{"formula": "Ag(111)/Si-terminated La₂SiO₅(010) (X1 oxyorthosilicate structure)", "xc": "ML-r2SCAN+rVV10", "remark": "this method failed a lab check", "reversible work per unit area to separate the interface into two free surfaces [J m⁻²]": 0.6}